yttrium molybdenum oxide (Y6MoO12) [I4/m, No. 87] by ML-r²SCAN+rVV10, quasi-harmonic to first order -> mean linear thermal expansion at 300 K by r2SCAN 8.6 10⁻⁶/K
amorphous Sb24Ge25Te23Se28 by ML-r²SCAN+rVV10 (remark: a learned potential made the glass) -> density 5.36 g/cm³
Ta(110) on BeAl2O4(101) (olivine structure) by ML-r²SCAN+rVV10 with HSE06 band edges -> electron barrier 3.99 eV
amorphous Ge0.69Si0.31Ox by ML-r²SCAN+rVV10 (remark: a learned potential made the glass) -> Young's modulus 49.7 GPa